| Compound | Symmetry | Functional | Plasmonic quality −ε1/ε2 at 633 nm |
|---|---|---|---|
| Cu₂GaRu | R3m | ML-DFT-r2SCAN | 0.21 |
| Ca₃PtSc₃ | C2/m | ML-DFT-r2SCAN | 0.54 |
| Te3S | P-4m2 | ML-r²SCAN+rVV10 | 2.15 |
| Ca2Au3YSn4 | P-4m2 | ML-DFT-r2SCAN | 0.06 |